Formula; Symmetry; Theory; Resistivity at 300 K [μΩ cm]
SrPdBa intermetallic; Pnma; ML-r2SCAN; 41.6